Surrogate-model predictions

GaAs, Na(Ga)-Na(Ga) pair by surrogate HSE06 hybrid DFT => binding energy (positive if they attract) (Na_Ga(-2) + Na_Ga(-2) → Na_Ga–Na_Ga(-4)) -1.13 eV
3C-SiC in F-43m, #216, N(C)-Sb(Si) pair by ML-estimated HSE06 hybrid DFT => binding energy (positive if they attract) (N_C(+1) + Sb_Si(+1) → N_C–Sb_Si(+2)) -0.76 eV
monoclinic ZrO2 in P21/c, Zn on Zr's site next to a vacancy of O by ML-estimated HSE06 hybrid DFT => binding energy (positive if they attract) (Zn_Zr(-2) + v_O(0) → Zn_Zr–v_O(-2)) 0.89 eV
alpha-quartz SiO2, Ca(Si)-Na(i) pair by surrogate HSE06 hybrid DFT => binding energy (positive if they attract) (Ca_Si(-2) + Na_i(+1) → Ca_Si–Na_i(-1)) 2.64 eV
Ge, Cl(i)-N(i) pair by surrogate HSE06 hybrid DFT => binding energy (positive if they attract) (Cl_i(+1) + N_i(+1) → Cl_i–N_i(+2)) 0.87 eV
bixbyite In2O3, S(O)-Si(In) pair by ML-estimated HSE06 hybrid DFT => binding energy (positive if they attract) (S_O(0) + Si_In(+1) → S_O–Si_In(+1)) 0.58 eV
β-Si3N4 in P6_3/m, #176, O(N)-Mn(i) pair by estimated HSE06 hybrid DFT => binding energy (positive if they attract) (O_N(0) + Mn_i(0) → O_N–Mn_i(0)) 1.59 eV